- film of crystalline PtAlN2 on HfO2, interfacial oxygen 4.5 nm⁻²: ML-r2SCAN meta-GGA (remark: a learned potential made the glass) unrelaxed work of separation 4.0 J/m²
- Ir3Pb on amorphous Al2O3: ML-r2SCAN meta-GGA (remark: a learned potential made the glass) unrelaxed work of separation 0.4 J/m²
- film of Zn3V on Al2O3: ML-r2SCAN meta-GGA (remark: a learned potential made the glass) unrelaxed work of separation 0.8 J/m²
- AlSi on amorphous HfO2 with 4.5 O/nm² between them: ML-r2SCAN meta-GGA (remark: a learned potential made the glass) unrelaxed work of separation 3.3 J/m²
- crystalline MoNi on amorphous Al2O3 with 7 O/nm² between them: ML-r2SCAN meta-GGA (remark: a learned potential made the glass) unrelaxed work of separation 1.8 J/m²
- film of crystalline W3RuC4 on Al2O3, interfacial oxygen 4.5 nm⁻²: ML-r2SCAN meta-GGA (remark: a learned potential made the glass) unrelaxed work of separation 2.3 J/m²
- film of crystalline PbC on HfO2: ML-r2SCAN meta-GGA (remark: a learned potential made the glass) unrelaxed work of separation 0.7 J/m²
- crystalline Nb3HfN4 on amorphous HfSiO4 with 2 O/nm² between them: ML-r2SCAN meta-GGA (remark: a learned potential made the glass) unrelaxed work of separation 2.6 J/m²
- Ca3Lu on amorphous Al2O3: ML-r2SCAN meta-GGA (remark: a learned potential made the glass) unrelaxed work of separation 3.2 J/m²
- film of crystalline Ta3NbC4 on Al2O3: ML-r2SCAN meta-GGA (remark: a learned potential made the glass) unrelaxed work of separation 1.3 J/m²
- film of Mg3La on HfO2, interfacial oxygen 7 nm⁻²: ML-r2SCAN meta-GGA (remark: a learned potential made the glass) unrelaxed work of separation 3.2 J/m²
- RhOs on amorphous Al2O3: ML-r2SCAN meta-GGA (remark: a learned potential made the glass) unrelaxed work of separation 1.5 J/m²
- film of largely disordered TiW on Al2O3, interfacial oxygen 4.5 nm⁻²: ML-r2SCAN meta-GGA (remark: a learned potential made the glass) unrelaxed work of separation 2.8 J/m²
- film of WNb3 on Al2O3: ML-r2SCAN meta-GGA (remark: a learned potential made the glass) unrelaxed work of separation 2.8 J/m²
- film of PdTi on Al2O3: ML-r2SCAN meta-GGA (remark: a learned potential made the glass) unrelaxed work of separation 2.5 J/m²
- film of BaTl on ZrO2: ML-r2SCAN meta-GGA (remark: a learned potential made the glass) unrelaxed work of separation 2.2 J/m²